{"compound": "non-crystalline Hf0.32Ti0.25La0.23Si0.2O1.89", "method": "ML-r²SCAN+rVV10", "remark": "a learned potential made the glass", "material density [g cm⁻³]": 6.0}
{"compound": "non-crystalline La0.8Ti0.14Nb0.06O1.63", "method": "ML-r²SCAN+rVV10", "remark": "a learned potential made the glass", "material density [g cm⁻³]": 5.9}
{"compound": "amorphous In52Sn24Hf17Al7 oxide", "method": "ML-r²SCAN+rVV10", "remark": "a learned potential made the glass", "material density [g cm⁻³]": 7.1}
{"compound": "non-crystalline Ga0.06Se0.94", "method": "ML-r²SCAN+rVV10", "remark": "a learned potential made the glass", "material density [g cm⁻³]": 4.3}
{"compound": "non-crystalline La0.64Zr0.2Hf0.16O1.68", "method": "ML-r²SCAN+rVV10", "remark": "a learned potential made the glass", "material density [g cm⁻³]": 6.6}
{"compound": "non-crystalline La0.44Sc0.3Al0.26O1.5", "method": "ML-r²SCAN+rVV10", "remark": "a learned potential made the glass", "material density [g cm⁻³]": 5.0}
{"compound": "non-crystalline In0.49Te0.51", "method": "ML-r²SCAN+rVV10", "remark": "a learned potential made the glass", "material density [g cm⁻³]": 5.6}
{"compound": "non-crystalline zirconium titanium oxynitride (Ti/(Zr+Ti) = 0.11, N/(N+O) = 0.23)", "method": "ML-r²SCAN+rVV10", "remark": "a learned potential made the glass", "material density [g cm⁻³]": 5.4}
{"compound": "non-crystalline Si0.51B0.41Ca0.08O1.72", "method": "ML-r²SCAN+rVV10", "remark": "a learned potential made the glass", "material density [g cm⁻³]": 2.2}
{"compound": "non-crystalline Hf0.51In0.36Ga0.13O1.76", "method": "ML-r²SCAN+rVV10", "remark": "a learned potential made the glass", "material density [g cm⁻³]": 8.0}
{"compound": "non-crystalline La0.58B0.37Zr0.05O1.53", "method": "ML-r²SCAN+rVV10", "remark": "a learned potential made the glass", "material density [g cm⁻³]": 5.3}
{"compound": "a-Nb0.43Zr0.29P0.28", "method": "ML-DFT-r2SCAN", "remark": "a learned potential made the glass", "material density [g cm⁻³]": 6.8}
{"compound": "amorphous In41Ge18Se41", "method": "ML-r²SCAN+rVV10", "remark": "a learned potential made the glass", "material density [g cm⁻³]": 5.7}
{"compound": "non-crystalline Ge0.08Te0.54Se0.38", "method": "ML-r²SCAN+rVV10", "remark": "a learned potential made the glass", "material density [g cm⁻³]": 5.1}
{"compound": "amorphous As38Ge5Te33Se24", "method": "ML-r²SCAN+rVV10", "remark": "a learned potential made the glass", "material density [g cm⁻³]": 5.0}
{"compound": "non-crystalline Al0.63Zr0.23Nb0.14O1.76", "method": "ML-r²SCAN+rVV10", "remark": "a learned potential made the glass", "material density [g cm⁻³]": 4.1}